Calculated results with some random noise added

With approximate DFT-HSE06, we obtain for Al on Y's site next to Si on Y's site in cubic Y2O3 (space group Ia-3) (remark: some electrons of Al_Y–Si_Y(-2) may be the host's own) an E(-/2-) - E_VBM of 4.96 eV.

Calculations on F on O's site next to a vacancy of La in hexagonal La2O3 (space group P-3m1) with approximate DFT-HSE06 (remark: F_O–v_La can rearrange into a lower defect) yield an E(2-/3-) - E_VBM of 5.25 eV.

With approximate DFT-HSE06, we obtain for a pair made of a missing Zr atom and a H interstitial defect in m-ZrO2 (remark: the host may rearrange around v_Zr–H_i(+1); the host may rearrange around v_Zr–H_i(0)) an E(+/0) - E_VBM of 1.38 eV.

With approximate DFT-HSE06, we obtain for Si on Al's site next to Y on Al's site in alpha-Al2O3 (space group R-3c) an E(+/-) - E_VBM of 6.4 eV.